Values estimated by a neural network for known or invented materials (not calculations)

Calculations on gadolinium oxynitrate (space group Pna2₁) with ML-HSE06 yield an electronic polarizability αe of 7.1 Å³ per formula unit.
With ML-r2SCAN+U and HSE06, we obtain for Sb₂CuFeO₆ (space group R3) an electronic polarizability αe of 18.5 Å³ per formula unit.
With ML-HSE06, we obtain for CaTc₂Br₂Cl₆ (space group P-1) an electronic polarizability αe of 35.7 Å³ per formula unit.
Calculations on K₄SrU₃O₁₂ (space group Im-3m) with ML-HSE06 yield an electronic polarizability αe of 36.3 Å³ per formula unit.
With ML-r2SCAN, we obtain for Ho₂HgO₄ (space group C2/m) an electronic polarizability αe of 13.2 Å³ per formula unit.
Calculations on LiSrN (space group Pnma) with ML-HSE06 yield an electronic polarizability αe of 7.0 Å³ per formula unit.
Calculations on Ho2O2Te (space group P1) with ML-r2SCAN yield an electronic polarizability αe of 14.8 Å³ per formula unit.
With ML-HSE06, we obtain for InV₃O₉ (space group C2/c) an electronic polarizability αe of 22.8 Å³ per formula unit.
With ML-r2SCAN, we obtain for ThZr₂F₁₂ (space group C2/m) an electronic polarizability αe of 17.1 Å³ per formula unit.
With ML-HSE06, we obtain for Y₆Sc₉Al₃Ga₂S₃₀ (space group P1) an electronic polarizability αe of 85 Å³ per formula unit.
With ML-HSE06, we obtain for CoPd₂F₉ (space group P-3) an electronic polarizability αe of 22.7 Å³ per formula unit.
With ML-HSE06, we obtain for Ag₃MoO₃F₃ (space group R3) an electronic polarizability αe of 16.5 Å³ per formula unit.
With ML-r2SCAN, we obtain for BaScVO5 (space group P-1) an electronic polarizability αe of 14.1 Å³ per formula unit.
Calculations on AsH7C2O2 (space group P4/mmm) with ML-r2SCAN and HSE06 yield an electronic polarizability αe of 9.0 Å³ per formula unit.
With ML-r2SCAN, we obtain for NaInP₄S₁₂ (space group C2/m) an electronic polarizability αe of 59.3 Å³ per formula unit.
With ML-HSE06, we obtain for Ba₃Ti₂Te₃O₁₅ (space group P-3) an electronic polarizability αe of 41.8 Å³ per formula unit.